ML estimates for real and hypothetical materials

Calculations on LaSc2In3 [P-1, #2] with ML-DFT-r2SCAN yield an unscreened Drude plasma frequency ħω_p of 2.29 eV. With ML-DFT-r2SCAN, we obtain for LaTl3Ni2Pd7 [R3m, #160] an unscreened Drude plasma frequency ħω_p of 2.79 eV. With ML-DFT-r2SCAN, we obtain for BaSi5Sb [R-3, #148] an unscreened Drude plasma frequency ħω_p of 2.43 eV. Calculations on Sc4MgPd3 [Pmmm] with ML-DFT-r2SCAN yield an unscreened Drude plasma frequency ħω_p of 4.56 eV. Calculations on Ba2Al5 [Immm, #71] with ML-DFT-r2SCAN yield an unscreened Drude plasma frequency ħω_p of 3.21 eV. Calculations on YCrCoGe2 [I-4m2, #119] with ML-DFT-r2SCAN yield an unscreened Drude plasma frequency ħω_p of 2.78 eV. With ML-DFT-r2SCAN, we obtain for LaSc2Cu2Ga2 [R-3m, #166] an unscreened Drude plasma frequency ħω_p of 2.16 eV. With ML-DFT-r2SCAN, we obtain for FeSnB2Mo [I4/mmm, #139] an unscreened Drude plasma frequency ħω_p of 3.06 eV. With ML-DFT-r2SCAN, we obtain for V2W [I4/mcm, #140] an unscreened Drude plasma frequency ħω_p of 6.21 eV. Calculations on TiMoSn4 [I4/mcm, #140] with ML-DFT-r2SCAN yield an unscreened Drude plasma frequency ħω_p of 2.44 eV. Calculations on La2ScCaN [Cmmm, #65] with ML-DFT-r2SCAN yield an unscreened Drude plasma frequency ħω_p of 2.67 eV. Calculations on Sc6CoNi5 [Cmmm, #65] with ML-DFT-r2SCAN yield an unscreened Drude plasma frequency ħω_p of 5.02 eV.